At the ML-HSE06 + spin-orbit coupling level, the junction between InGaAs (In fraction 0.125) and InGaP (In fraction 0.75), pseudomorphic on InP(110) shows a predicted bandgap of In0.75Ga0.25P of 1.28 eV.
At the ML-r2SCAN shifted to the HSE06 gap level, cesium bromate (CsBrO3) (Pmmn) shows a ν_d of 40.7.